| Formula | Symmetry | Functional | Product of resistivity and electron mean free path along the least favourable axis [×10⁻¹⁶ Ω m²] |
|---|---|---|---|
| Sc5In4Zr | P4/mmm | ML-r2SCAN | 63 |
| monoclinic Co2IrPb2 | C2/m | ML-r2SCAN | 28.3 |
| orthorhombic SnYZr2 | Cmcm | ML-r2SCAN | 85 |
| monoclinic Cu6FeMg2Ni2O6Rh3 | C2/m | ML-r²SCAN+U | 153 |
| tetragonal AlRhZr2 | P4/mmm | ML-r2SCAN | 16.0 |
| tetragonal GaIr6Ni | I4/mmm | ML-r2SCAN | 13.5 |
| tetragonal BCeORu | P4/nmm | ML-r2SCAN | 90 |
| orthorhombic AuIn4Ni | Pmmm | ML-r2SCAN | 13.4 |
| orthorhombic C2Fe2La | Fddd | ML-r2SCAN | 25.1 |
| Fe4Ta2GaSi | P-4m2 | ML-r2SCAN | 23.1 |
| tetragonal IrSc5Zn4 | P4/mmm | ML-r2SCAN | 16.4 |
| orthorhombic Ba3Mg3Ni8 | Immm | ML-r2SCAN | 43.1 |
| hexagonal Co4FeHf3Sb5 | P63/mmc | ML-r2SCAN | 73 |
| rhombohedral Ba7Ge8Ir8Sr | R3m | ML-r2SCAN | 91 |
| orthorhombic Ca3PtSr | Pbcm | ML-r2SCAN | 41.4 |
| MoNbIrCu | P63/mmc | ML-r2SCAN | 12.7 |
| orthorhombic C4CaV3 | Cmmm | ML-r2SCAN | 24.5 |
| Ca8ZnIn2Ag3Au4 | Amm2 | ML-r2SCAN | 26.9 |
| triclinic Sc13Zn2 | P-1 | ML-r2SCAN | 53 |
| tetragonal AlAu3Ta4 | P4/mmm | ML-r2SCAN | 22.5 |
| Chevrel-phase Mo6PrS8 | - | ML-r2SCAN | 88 |
| hexagonal AsC2GaMn4 | P-6m2 | ML-r2SCAN | 68 |
| IrNiCu | P-6m2 | ML-r2SCAN | 11.4 |
| SrCu2Ag | Cmcm | ML-r2SCAN | 24.8 |